Estimates, from a fitted model

# ML-estimated bandgap [eV]; ML-estimated atomic volume Ω [Å³]; ML-estimated formation enthalpy [eV atom⁻¹]
OOsSe 1.0 13.96 -0.65
As1.5Sb0.5Se3 1.5 25.8 -0.16
AgAlGe3Se8 2.2 25.4 -0.48
O8PtW3 1.1 11.64 -1.85
Tb4Se3O4 (Amm2) 1.8 18.28 -3.06
CoN2O2Ti2 1.2 10.73 -1.95
AgSmTe2 1.1 29.4 -1.06
ScTlS1.99Se0.01 1.5 22.9 -1.55
Na2Se6SnTm2 1.9 26.7 -1.44
Ga1.8Cu0.1Se2.9 2.0 24.5 -0.77
Al2H6Li2O9Si 7.2 8.47 -2.19
InHg4As3.2Br2.8 1.7 27.6 -0.35
La2Sn2O3.5S3.5 2.2 19.02 -2.23
Fe4Na14O13 2.2 14.00 -1.72
LaNaO8Se2 5.0 13.70 -1.78
Be2HgS3 2.9 17.37 -0.81